(110)-oriented CaF2-type UN2 surface
functional: ML-DFT (r2SCAN)
ionization potential: 4.69 eV

K2MnCaF6 (space group I4/mmm)
functional: ML-hybrid DFT (HSE06)
predicted band gap: 4.98 eV

Mg4S9Br4 (space group P4/nmm)
functional: ML-r²SCAN+rVV10
hole mass: 2.44 m_e

AgFeGe2F11 (space group C2/m)
functional: ML-hybrid DFT (HSE06)
predicted band gap: 3.03 eV